# Predictions of a model fitted to DFT for materials that may not exist (not simulated directly)

| Crystal | Symmetry | Theory | Remark | Result |
|---|---|---|---|---|
| a-Ga0.4Zn0.35In0.2Ba0.05O1.3 | - | ML-r2SCAN+rVV10 | a learned potential made the glass | formation energy -1.87 eV/atom |
| K2ScPaTe4 | P2/m | ML-r2SCAN+rVV10 | - | energy of formation -1.30 eV per atom |